Estimates for ideal, clean interfaces

{"formula": "cubic PbS(100) covered by tetragonal NbAs(001)", "xc": "ML-predicted r²SCAN+rVV10", "remark": "this method failed a lab check: work of separation", "separation work [J m⁻²]": 2.9}
{"formula": "orthorhombic ZrGe2(021) covered by hexagonal Zr5Ge3(10-10)", "xc": "ML-predicted r²SCAN+rVV10", "separation work [J m⁻²]": 2.9}
{"formula": "cubic Ge(111) covered by orthorhombic RuSb2(101)", "xc": "ML-predicted r²SCAN+rVV10", "separation work [J m⁻²]": 2}
{"formula": "orthorhombic CuTe(001) covered by cubic LaZn(100)", "xc": "ML-predicted r²SCAN+rVV10", "separation work [J m⁻²]": 1.8}